Task: estimate the ML-r2SCAN result for Li3Al2V10Cu5O30 (space group Pc).
Answer: conduction-band effective mass 8.1 mₑ

Task: estimate the ML-r2SCAN result for Ag2Cu3 (space group C2/m).
Answer: estimated band gap 0.00 eV